Rough figures, taken from calculations and perturbed at random

1. silicon, Ge–vacancy pair (V$_\text{Si}$–Ge$_\text{Si}$): approximate HSE06 hybrid DFT (+1/+2) double donor level below the conduction band 0.67 eV
2. β-gallium oxide, N-Mg pair (N$_\text{O}$–Mg$_\text{Ga}$): approximate HSE06 hybrid DFT (remark: Mg_Ga–N_O(+1) is lower with its parts further apart; Mg_Ga–N_O(+1) has rearranged away from the named sites; the host may rearrange around Mg_Ga–N_O(+1)) (+1/+3) transition level below the conduction band 2.39 eV
3. C (Fd-3m), Al on C's site: approximate HSE06 hybrid DFT (-1/0) acceptor level below the conduction band 4.03 eV
4. corundum (alumina), Zn-C pair (Zn$_\text{Al}$–C$_\text{Al}$): approximate HSE06 hybrid DFT (remark: C_Al–Zn_Al(-3) has rearranged away from the named sites; the host may rearrange around C_Al–Zn_Al(-3)) (-3/-2) triple acceptor level below the conduction band 1.94 eV
5. ZnTe (F-43m), P on Te's site next to a vacancy of Te: approximate HSE06 hybrid DFT (remark: the host may rearrange around P_Te–v_Te(-1); P_Te–v_Te can rearrange into a lower defect) (-1/+1) transition level below the conduction band 0.76 eV
6. 4H-silicon carbide, N-B pair (N$_\text{C}$–B$_\text{C}$): approximate HSE06 hybrid DFT (0/+1) donor level below the conduction band 2.7 eV
7. sinoite (disilicon dinitride oxide), N-F pair (N$_\text{O}$–F$_\text{O}$): approximate HSE06 hybrid DFT (0/+1) donor level below the conduction band 5.08 eV
8. 2H-tungsten disulfide (#194), Re-O pair (Re$_\text{W}$–O$_\text{S}$): approximate HSE06 hybrid DFT (0/+1) donor level below the conduction band 0.98 eV
9. bixbyite indium oxide (#206), Mg-Al pair (Mg$_\text{In}$–Al$_\text{In}$): approximate HSE06 hybrid DFT (remark: the host may rearrange around Al_In–Mg_In(+1); the host may rearrange around Al_In–Mg_In(+2)) (+1/+2) double donor level below the conduction band 1.99 eV